Surrogate-model predictions for real and hypothetical materials

In0.4375Al0.5625As0.5625Sb0.4375/In0.125Al0.875As0.25Sb0.75 interface (substrate: In0.625Al0.375As(001)); ML-HSE06 + spin-orbit coupling (remark: this method failed a lab check); conduction band offset ΔEc (positive if lower in In0.4375Al0.5625As0.5625Sb0.4375): 0.18 eV